# Machine-learning estimates for real and hypothetical materials (not simulated directly)

[ML-DFT (r2SCAN)] Tl2SiO3 (P4/n): estimated electronic band gap = 2.37 eV
[ML-r²SCAN with HSE06 band edges] monoclinic gadolinium borate (GdBO3) (P21/m, no. 11), vacant O site (remark: further charges may be stable): acceptor ionization energy (-1/0) = 5.52 eV
[ML-r²SCAN+U] monoclinic Cr2 Nb1 O4 (C2, no. 5), T = 300 K: isotopically pure lattice thermal conductivity = 12.0 W m⁻¹ K⁻¹
[ML-DFT (r2SCAN)] MgAg on ZnSe(110): energy per unit interface area = -0.16 J/m^2